Estimated by a model fitted to DFT

Q: What does ML-estimated r2SCAN+rVV10 give for B27-TiB(001) grown on cubic YN(100) (remark: this method failed a lab check: work of separation)?
A: The interfacial work of separation is 1.9 J/m2.

Q: What does ML-estimated r2SCAN+rVV10 give for ferroelectric orthorhombic ZrO2(210) grown on α-CdP2(110)?
A: The interfacial work of separation is 1 J/m2.

Task: estimate the ML-estimated r2SCAN+rVV10 result for Ti(0001) bonded to CaMoO4(001) (remark: this method failed a lab check: a work of adhesion's change between two substrates).
Answer: interfacial work of separation 3.2 J/m2

Q: What does ML-estimated r2SCAN+rVV10 give for hexagonal LaZn5(0001) grown on cubic CaTe(100) (remark: this method failed a lab check: work of separation)?
A: The interfacial work of separation is 0.9 J/m2.

Q: What does ML-estimated r2SCAN+rVV10 give for Pm-3m YbHg(100) on 4H SiC(11-20) (remark: this method failed a lab check: work of separation)?
A: The interfacial work of separation is 2.8 J/m2.

Q: What does ML-estimated r2SCAN+rVV10 give for R-3m Bi(0001) on C2/m CuAl(001)?
A: The interfacial work of separation is 1 J/m2.

Q: What does ML-estimated r2SCAN+rVV10 give for zircon-type NbBO4(110) grown on γ-AgI(111)B?
A: The interfacial work of separation is 0.2 J/m2.

Task: estimate the ML-estimated r2SCAN+rVV10 result for tetragonal MnAl(201) grown on monoclinic MoO2(010).
Answer: interfacial work of separation 2.5 J/m2

Q: What does ML-estimated r2SCAN+rVV10 give for Au(111) bonded to B-terminated Mo2B(001) (remark: this method has passed no lab check, and failed one on pairs that react)?
A: The interfacial work of separation is 2.8 J/m2.

Q: What does ML-estimated r2SCAN+rVV10 give for orthorhombic Nb2B3(010) grown on monoclinic ScTaO4(010) (remark: this method failed a lab check: work of separation)?
A: The interfacial work of separation is 1.8 J/m2.

Q: What does ML-estimated r2SCAN+rVV10 give for fcc Ac(111) grown on orthorhombic CaTi2O4(010)?
A: The interfacial work of separation is 2 J/m2.

Q: What does ML-estimated r2SCAN+rVV10 give for Pm-3m MgAu(111) on P63/mmc InSe(0001) (remark: this method failed a lab check: work of separation)?
A: The interfacial work of separation is 0.5 J/m2.

Task: estimate the ML-estimated r2SCAN+rVV10 result for I4/m Ti4O5(100) on P42/nmc Nb4O5(101).
Answer: interfacial work of separation 3 J/m2

Task: estimate the ML-estimated r2SCAN+rVV10 result for P-3m1 Sb2Te(0001) on Pnma BaCu2Se2(101) (remark: this method failed a lab check: work of separation).
Answer: interfacial work of separation 0.5 J/m2

Task: estimate the ML-estimated r2SCAN+rVV10 result for CsCl-type SmRh(111) grown on ε-ZnO2H2(010) (remark: this method failed a lab check: work of separation).
Answer: interfacial work of separation 2.1 J/m2

Task: estimate the ML-estimated r2SCAN+rVV10 result for Pd(111) bonded to Sn-terminated Zr2SnC(0001) (remark: this method has passed no lab check, and failed one on pairs that react).
Answer: interfacial work of separation 3.8 J/m2

Q: What does ML-estimated r2SCAN+rVV10 give for tetragonal PbF4(001) grown on δ-UO3(100)?
A: The interfacial work of separation is 0.6 J/m2.

Q: What does ML-estimated r2SCAN+rVV10 give for R-3m Sb2Te2Se(0001) on P-3m1 MgCl2(0001)?
A: The interfacial work of separation is 0.2 J/m2.

Task: estimate the ML-estimated r2SCAN+rVV10 result for Pm-3m BaMoO3(111) on P3121 AlPO4(0001) (remark: this method failed a lab check: work of separation).
Answer: interfacial work of separation 2.3 J/m2

Q: What does ML-estimated r2SCAN+rVV10 give for CaCu5-type ThIr5(10-10) grown on L12 NbRh3(100)?
A: The interfacial work of separation is 5.1 J/m2.

Q: What does ML-estimated r2SCAN+rVV10 give for Re(0001) bonded to Y2Si2O7(110) (remark: this method failed a lab check: a work of adhesion's change between two substrates)?
A: The interfacial work of separation is 1.2 J/m2.

Q: What does ML-estimated r2SCAN+rVV10 give for tetragonal Fe2B(101) grown on L12 CuAu3(110)?
A: The interfacial work of separation is 3.2 J/m2.

Q: What does ML-estimated r2SCAN+rVV10 give for cubic RhSi(100) grown on hexagonal Nd2O3(0001) (remark: this method failed a lab check: work of separation)?
A: The interfacial work of separation is 1.3 J/m2.

Task: estimate the ML-estimated r2SCAN+rVV10 result for cubic Pd3Sn(100) grown on β-Mo2N(101).
Answer: interfacial work of separation 4.2 J/m2

Task: estimate the ML-estimated r2SCAN+rVV10 result for CrB-type NiB(010) grown on TaN(10-10) (P-6m2).
Answer: interfacial work of separation 2.4 J/m2

Task: estimate the ML-estimated r2SCAN+rVV10 result for hexagonal YB2(11-20) grown on monoclinic As2Te3(001) (remark: this method failed a lab check: work of separation).
Answer: interfacial work of separation 2.1 J/m2

Q: What does ML-estimated r2SCAN+rVV10 give for tetragonal CoGa3(001) grown on marcasite-type CuSe2(101)?
A: The interfacial work of separation is 2.1 J/m2.

Task: estimate the ML-estimated r2SCAN+rVV10 result for CoAl(110) bonded to BaO-terminated BaZrO3(001) (remark: this method failed a lab check: a work of adhesion's change between two substrates).
Answer: interfacial work of separation 0.8 J/m2

Task: estimate the ML-estimated r2SCAN+rVV10 result for Cd(0001) bonded to O-terminated PdCoO2(0001) (remark: this method has passed no lab check, and failed one on pairs that react).
Answer: interfacial work of separation 2.5 J/m2

Q: What does ML-estimated r2SCAN+rVV10 give for cubic AlP(111)B grown on rhombohedral TlSbTe2(0001)?
A: The interfacial work of separation is 0.3 J/m2.

Task: estimate the ML-estimated r2SCAN+rVV10 result for hcp Os(10-11) grown on trigonal Ti3O(10-11).
Answer: interfacial work of separation 5.9 J/m2

Task: estimate the ML-estimated r2SCAN+rVV10 result for hexagonal Hf(0001) grown on rhombohedral SrCN2(01-12) (remark: this method failed a lab check: work of separation).
Answer: interfacial work of separation 1.3 J/m2